These calculated values have been blurred a little, so none is exact.

Question: For vacancy-mediated B diffusion on the La sublattice in La₂O₃ (P3̄m1, hexagonal, triply negative), what is the upper bound for the barrier height of long-range 3-D migration in approximate r2SCAN? Answer: 2.72 eV.
Here the upper bound for the barrier height of long-range 3-D migration for Ga migration by the interstitial mechanism in WSe2 (P63/mmc, bulk 2H, charge +1) (remark: r2SCAN's barrier changed by -0.13 eV from the smaller supercell to the larger, so it may not be converged in the cell's size) is given by approximate r2SCAN as about 3.8 eV.
Next is Nᵢ migration in Al₂O₃ (C2/m, θ-phase, triply negative), where approximate r2SCAN puts the upper-bound migration energy Em parallel to the (2 0 1) plane at about 3.76 eV.
Result for vacancy-mediated In diffusion on the Hf sublattice in HfO₂ (P2₁/c, monoclinic, net charge -5) (remark: The guest and the vacancy have formal charges of one sign, so they may repel, and be kept together only by the definition), approximate r2SCAN level, upper-bound migration energy Em parallel to the (1 0 0) plane: about 3.1 eV.
The table lists the approximate r2SCAN upper bound for the barrier height of long-range 3-D migration for N migration by the interstitial mechanism in HfO2 (Pca21, polar orthorhombic, charge -3) (remark: r2SCAN's barrier changed by -0.35 eV from the smaller supercell to the larger, so it may not be converged in the cell's size) as about 2.3 eV.
Note on Ta migration by the interstitial mechanism in YF3 (Pnma, orthorhombic, charge +5) (remark: The lowest form's or the saddle's largest moves, in the smaller cell and then in HSE06, add up to over 0.8 Å, so HSE06's value is less sure): upper bound for the barrier height of long-range 3-D migration with approximate r2SCAN is 1.7 eV.
Checked the approximate r2SCAN upper bound for the barrier height of long-range 3-D migration for vacancy-mediated W diffusion on the Ti sublattice in TiO₂ (I4₁/amd, anatase, doubly negative) and got 3.7 eV.
Checked the approximate r2SCAN upper bound for the barrier height of long-range 3-D migration for C migration by the vacancy mechanism in SiO2 (P3221, α-quartz, on O's site, paired with a vacancy of O, charge -2) (remark: The r2SCAN search in the smaller supercell gave a path whose top lies 0.4 eV above this path's highest saddle in that same cell; In r2SCAN a form with the empty site further from the guest, or the host further rearranged, lies up to 0.8 eV below the lowest compact form; The r2SCAN search in 72 sites also met a path whose top is at only about 4.2 eV; The lowest form's or the saddle's largest moves, in the smaller cell and then in HSE06, add up to over 0.8 Å, so HSE06's value is less sure) and got about 4.50 eV.
For the upper bound for the barrier height of long-range 3-D migration of Cuᵢ migration in SnO₂ (P4₂/mnm, rutile, singly positive), approximate r2SCAN yields 1.8 eV.
For Snᵢ migration in SiC (P6₃mc, 4H, net charge 0) (remark: r2SCAN's barrier changed by +0.55 eV from the smaller supercell to the larger, so it may not be converged in the cell's size), approximate r2SCAN gives the upper bound for the barrier height of long-range 3-D migration as about 3.1 eV.
According to approximate r2SCAN, the upper-bound migration energy Em parallel to the (2 0 1̄) plane for Coᵢ migration in Al₂O₃ (C2/m, θ-phase, net charge 0, unpaired electrons: 1) equals about 2.05 eV.
As for Al migration by the interstitial mechanism in GaN (P63mc, wurtzite, charge +3), the upper bound for the barrier height of long-range 3-D migration with approximate r2SCAN comes out at about 1.2 eV.
For the upper bound for the barrier height of long-range 3-D migration of Auᵢ migration in SiC (P6₃mc, 4H, singly positive), approximate r2SCAN yields about 2.24 eV.
[approximate r2SCAN] The upper bound for the barrier height of long-range 3-D migration for vacancy-mediated P diffusion on the Si sublattice in SiC (P6₃mc, 4H, doubly negative, unpaired electrons: 1) is about 4.51 eV.
The approximate r2SCAN value of the upper bound for the barrier height of long-range 3-D migration for vacancy-mediated N diffusion on the O sublattice in Al₂O₃ (C2/m, θ-phase, singly positive) is 3.91 eV.
Method: approximate r2SCAN; property: upper bound for the barrier height of long-range 3-D migration; structure: Pᵢ migration in SiC (P6₃mc, 4H, singly negative); value: 1.5 eV.
Going by approximate r2SCAN, the upper bound for the barrier height of long-range 3-D migration for vacancy-mediated As diffusion on the N sublattice in Si₃N₄ (P6₃/m, β-phase, singly positive) should be about 5.29 eV.
